Surrogate-model predictions

crystal	theory	remark	ideal work of separation [J/m^2]
TaSb2(001) deposited on Si3Ge(210) [diamond structure (310)]	estimated r²SCAN+rVV10	this method failed a lab check: work of separation	2.7
YH2(111) deposited on FeSe2(010)	estimated r²SCAN+rVV10	this method failed a lab check: work of separation	1.6
P3121 BaZnO2(01-12) on P4mm BaTiO3(110)	estimated r²SCAN+rVV10	-	1.8
ZrSi2(010) deposited on tetragonal ZrO2(100)	estimated r²SCAN+rVV10	this method failed a lab check: work of separation	1.8
P213 RhSi(110) on Pnnm PtO2(010)	estimated r²SCAN+rVV10	this method failed a lab check: work of separation	3.5
V-ended V3Si(001) (A15 type)/In(101) interface	estimated r²SCAN+rVV10	this method has passed no lab check, and failed one on pairs that react	2.4
Cr3C2(101) deposited on V2AlC(10-10)	estimated r²SCAN+rVV10	-	4.8
Ir(111) on N-ended TaN(0001) (tungsten carbide structure)	estimated r²SCAN+rVV10	this method has passed no lab check, and failed one on pairs that react	2.5
ZrMo2(110) deposited on Gd2BiO2(001)	estimated r²SCAN+rVV10	-	3
FePd(001) deposited on Sr2Nb2O7(010)	estimated r²SCAN+rVV10	this method failed a lab check: work of separation	1.4
LaH2(110) deposited on NiSb(10-11)	estimated r²SCAN+rVV10	-	1.8
Ta2C(0001) deposited on Pd3B(001)	estimated r²SCAN+rVV10	-	4.5
Cu6Sn5(001) deposited on ZrSi2(021)	estimated r²SCAN+rVV10	-	1.9
P42/mnm TaO2(110) on Fm-3m SrO(100)	estimated r²SCAN+rVV10	this method failed a lab check: work of separation	1.5
I4/mmm Mn2Au(001) on P-31m Li2ZrF6(10-10)	estimated r²SCAN+rVV10	this method failed a lab check: work of separation	0.6
P4/nmm BaHCl(001) on P42/mnm MnO2(100)	estimated r²SCAN+rVV10	-	0.8
MnTiO3(10-14) deposited on ferroelectric orthorhombic HfO2(100)	estimated r²SCAN+rVV10	-	1.8
Cr5B3(101) deposited on NbRh3(100)	estimated r²SCAN+rVV10	-	5.5
NaCl(001) (rock salt type)/Ir(111) interface	estimated r²SCAN+rVV10	this method failed a lab check: a work of adhesion's change between two substrates	0.5
NiSi(011) deposited on Sc2C(01-11)	estimated r²SCAN+rVV10	-	3.2
Ti2AlN(0001) deposited on GaSb(111)A	estimated r²SCAN+rVV10	this method failed a lab check: work of separation	3.1
Li2O(110) (antifluorite type)/Mg(0001) interface	estimated r²SCAN+rVV10	this method failed a lab check: a work of adhesion's change between two substrates	0.8
VN(001) (rock salt type)/Pt3Sn(111) interface	estimated r²SCAN+rVV10	this method has passed no lab check, and failed one on pairs that react	1.7
HfRu(110) deposited on Li3Sb(100)	estimated r²SCAN+rVV10	this method failed a lab check: work of separation	1.9
V3B4(110) deposited on Bi2O2Te(103)	estimated r²SCAN+rVV10	this method failed a lab check: work of separation	1.9
InTe(111) deposited on AgGaTe2(101)	estimated r²SCAN+rVV10	this method failed a lab check: work of separation	0.6
W2C(010) deposited on c-BN(110)	estimated r²SCAN+rVV10	this method failed a lab check: work of separation	2.6
Cr3Si(100) deposited on Re(10-10)	estimated r²SCAN+rVV10	-	5.8
Cu2HgSiTe4(001) deposited on BaSnO3(110)	estimated r²SCAN+rVV10	-	0.8
P63/mmc Nb2GaC(0001) on P-3m1 Mg3Sb2(0001)	estimated r²SCAN+rVV10	this method failed a lab check: work of separation	2.4
HfMo2(110) deposited on Na2O(110)	estimated r²SCAN+rVV10	this method failed a lab check: work of separation	2.3
P4/mmm BaNb4O6(001) on Fm-3m Ir(100)	estimated r²SCAN+rVV10	-	2.6